Estimates, from a fitted model

For each compound: ML-estimated highest Raman-active frequency [cm⁻¹]; ML-estimated bulk modulus [GPa]; ML-estimated volume per atom [Å^3]; ML-estimated Debye temperature [kelvin]
Bi2In4O9: 709, 117, 13.8, 340
RbOSiN: 1170, 70, 15.2, 390
BiAs3(FeO3)4: 864, 92, 12.7, 380
K2Mn2PtCl8: 323, 20.4, 26, 180
CsAuC2N2 [R-3, No. 148]: 2257, 13.0, 26, 130
MgAlAu: 313, 90, 17.7, 270
ErTaTe4 [Pmn2_1, No. 31]: 204, 35.3, 29, 160
V2NiCuO7: 977, 80, 12.2, 410